{"compound": "LuTaO4", "space_group": "P2/c", "system": "(010) surface", "method": "ML-RPBE", "OH adsorption energy (RPBE) [eV]": 2.08}
{"compound": "Hf5AlSn2", "space_group": "I4/mcm", "system": "(001) surface", "method": "an ML model of the study of adsorption in HSE06 (starting from r2SCAN's structures)", "DFT-HSE06 adsorption energy of atomic hydrogen [eV]": -1.16}